| Compound | Symmetry | Method | Interband imaginary permittivity ε″ at 0.5 eV |
|---|---|---|---|
| NiLaCaGe2 | C2/m | ML-DFT-r2SCAN | 35.5 |
| Ga3TiPu4 | Pmm2 | ML-DFT-r2SCAN | 62 |
| SiZrGeSe3 | Cmcm | ML-r2SCAN+rVV10 | 6.5 |
| Sn2Co5Y | Immm | ML-DFT-r2SCAN | 67 |
| Ag2TmSc2 | P4/mbm | ML-DFT-r2SCAN | 80 |
| BeFe | Pm-3m | ML-DFT-r2SCAN | 33.9 |
| HgRhHf4 | P4/mmm | ML-DFT-r2SCAN | 43.5 |
| BaPt2Ga2 | P21/c | ML-DFT-r2SCAN | 63 |
| AlScSe2 | R-3m | ML-r2SCAN+rVV10 | 0.63 |
| Ta3RhTe8 | C2/m | ML-r2SCAN+rVV10 | 28.1 |
| MgLu3As3Te | P4/nmm | ML-r2SCAN+rVV10 | 1.65 |
| CaZn11Ge | C2/m | ML-DFT-r2SCAN | 121 |
| Zn2Ag | P-3m1 | ML-DFT-r2SCAN | 31.1 |
| HgAl2Sr2Sb8As3 | C2/m | ML-r2SCAN+rVV10 | 13.0 |
| WPb3Re7Ga6Zn3 | Cmcm | ML-DFT-r2SCAN | 29.4 |
| CuNi15Si24 | Ima2 | ML-DFT-r2SCAN | 43.7 |